Estimates for ideal, clean interfaces

orthorhombic PdGe(011) deposited on rhombohedral Ca2AsI(0001) / ML-estimated r2SCAN+rVV10 (remark: this method failed a lab check: work of separation) / work of separation 0.32 J/m^2
α-V3S(100) deposited on orthorhombic Pd7Se4(110) / ML-estimated r2SCAN+rVV10 / work of separation 3.15 J/m^2
cubic TiC(100) deposited on tetragonal Ca4Sb2O(001) / ML-estimated r2SCAN+rVV10 (remark: this method failed a lab check: work of separation) / work of separation 0.69 J/m^2
orthorhombic CaAg(001) deposited on cubic BP(111)B / ML-estimated r2SCAN+rVV10 (remark: this method failed a lab check: work of separation) / work of separation 2.22 J/m^2
tetragonal Nb5Se4(100) deposited on hexagonal Cr2AlC(0001) / ML-estimated r2SCAN+rVV10 / work of separation 2.13 J/m^2
orthorhombic TaNi3(010) deposited on antifluorite K2Te(110) / ML-estimated r2SCAN+rVV10 (remark: this method failed a lab check: work of separation) / work of separation 1.17 J/m^2
P6/mmm ZrB2(10-11) on I4/mmm Ca4Sb2O(001) / ML-estimated r2SCAN+rVV10 (remark: this method failed a lab check: work of separation) / work of separation 1.67 J/m^2
P6322 Ni3N(0001) on I41md NbAs(103) / ML-estimated r2SCAN+rVV10 / work of separation 3.26 J/m^2
tetragonal MgF2(100) deposited on tetragonal KN3(112) / ML-estimated r2SCAN+rVV10 / work of separation 0.49 J/m^2
cubic YZn(110) deposited on α-ZnAl2S4(110) / ML-estimated r2SCAN+rVV10 (remark: this method failed a lab check: work of separation) / work of separation 1.72 J/m^2
B2 SmRh(110) deposited on trigonal La2O3(0001) / ML-estimated r2SCAN+rVV10 (remark: this method failed a lab check: work of separation) / work of separation 1.5 J/m^2
hexagonal Ti2InN(0001) deposited on triclinic Nb2Se9(010) / ML-estimated r2SCAN+rVV10 (remark: this method failed a lab check: work of separation) / work of separation 3.6 J/m^2
orthorhombic SiS2(100) deposited on orthorhombic InSbS3(001) / ML-estimated r2SCAN+rVV10 / work of separation 0.15 J/m^2
Fm-3m Al(111) on P2/c MgWO4(010) / ML-estimated r2SCAN+rVV10 (remark: this method failed a lab check: work of separation) / work of separation 0.62 J/m^2
cubic CsAu(110) deposited on tetragonal La2O2Te(103) / ML-estimated r2SCAN+rVV10 / work of separation 0.56 J/m^2
cubic MgAu(100) deposited on hexagonal Nb2AlC(0001) / ML-estimated r2SCAN+rVV10 / work of separation 3.41 J/m^2